However they are worded, all statements below give machine-learned estimates of the named method's results, not calculations or measurements. Some random noise has been added.

The value we adopt for the ML-estimated r2SCAN+rVV10 relaxed adhesion energy (work per area to split the interface, minimized over which surface keeps the impurity) of the Ag (111)/Hf-ended aluminium diboride-type HfB₂ (0001) junction incorporating 0.56 ML of boron (remark: this method has passed no lab check, and failed one on pairs that react) is 2.6 J m⁻².
The table lists the ML-estimated r2SCAN+rVV10 separation energy per unit area (after relaxation, impurity kept on the side that minimizes the energy) for the interface between Cu (111) and HfO₂ (-111) (baddeleyite type) containing 9.2e14 atoms/cm² of fluorine (remark: this method failed a lab check: a work of adhesion's change between two substrates) as about 1.6 J m⁻².
For reference, the ML-estimated HSE06 binding energy (positive if they attract) (between neutral defects) for the lanthanum-copper pair (La_{Ge}–Cuᵢ) in zinc blende SiGe (alloy in an ordered configuration) is 2.45 eV.
Our ML-estimated HSE06 estimate of the binding energy (positive if they attract) (between neutral defects) for a native Zn interstitial complexed with an As dopant on a Zn site in cubic zinc sulfide is about 2.3 eV.
For the interstitial detachment energy (cost of moving the added interstitial far from the cluster, all species neutral) of a single ruthenium interstitial trapped by a cluster of three Ga substituted next to a vacancy in Ge, ML-estimated HSE06 yields 3.1 eV.
Note that the ML-estimated HSE06 binding energy (positive if they attract) (between neutral defects) for a complex of a tin dopant on a germanium site and carbon at an interstitial site (Sn_{Ge}–C_{i}) in zinc-blende Si0.5Ge0.5 (long-range-ordered alloy) is about 0.2 eV.
